Neural-network predictions for known or invented materials (not simulated directly):

When YInO3/BaHf0.25Sn0.75O3 on PbZr0.5Sn0.5O3(001) is calculated with an ML model of a dielectric-dependent hybrid + SOC (remark: this method failed a lab check), the band offset CBM(second layer) − CBM(first layer) is -0.65 eV.